Estimates, from a fitted model

# ML-estimated work function [eV]; ML-estimated characteristic Debye temperature [K]; ML-estimated energy of formation [eV/atom]; ML-estimated highest phonon frequency [cm⁻¹]
SrTb3O 2.74, 235, -1.3, 260
Rb2TiI6 4.82, 109, -1.3, 225
La0.53Ca0.47B6 2.77, 888, -0.46, 1144
LaHo 3.13, 157, -0.05, 120
Ca0.87La0.13Cd6 3.97, 220, -0.20, 182
La0.73Ca0.27N6 4.58, 318, -0.02, 2096
ZnAg1.98Li0.02Ir4O4N4 4.82, 291, -0.24, 777
Lu0.9Pr0.1 3.16, 176, -0.11, 140
Rh0.69Ca0.31 3.22, 304, -0.38, 258
Ho2Te3 4.56, 193, -1.6, 157
Zr0.4H0.6C0.74O0.14 4.28, 455, -0.69, 2711
Na2ZnC4Se4N4 4.95, 181, -0.07, 1992
Cd2HgGeBi2Se7 5.29, 167, -0.41, 241
ZnSnGeS5 5.43, 255, -0.62, 416
Ba0.39Sr0.61TiO3 4.31, 476, -3.5, 659
BaAgSF (No. 129) 4.63, 254, -2.2, 288
Dy2Ta7Ir 3.49, 224, -0.18, 225
La0.05Gd0.95 3.09, 175, -0.08, 122
Hf3Si (P42/n) 3.60, 274, -0.60, 361
LaO6 (No. 221) 5.05, 273, -1.1, 1273
CrNi 4.78, 523, 0.02, 257
Tb0.73Eu0.27B6 3.67, 620, -0.47, 1330
Ca0.93Ce0.07B6.2 2.83, 826, -0.44, 1311
MgBi2O4 4.99, 273, -1.7, 638
Tb0.1Tc0.9 3.87, 339, -0.03, 282
V3O4 4.14, 599, -2.5, 625
Mn(BiS2)2 4.72, 190, -0.54, 300
B2Ni 5.31, 743, -0.15, 860
RbEuCl3 3.40, 181, -2.6, 219
BaCo6 3.04, 291, 0.05, 291
BaO6 (No. 221) 4.84, 222, -0.79, 1360
La0.5Fe0.5Al6 (No. 221) 4.01, 464, -0.24, 386